Machine-learning estimates, not calculations

Nickel-vacancy-assisted migration of nickel-site silver in fluorite-type nickel disilicide (Fm$\bar{3}$m, no. 225) was studied in ML-predicted r²SCAN, where its migration barrier equals 3.57 eV.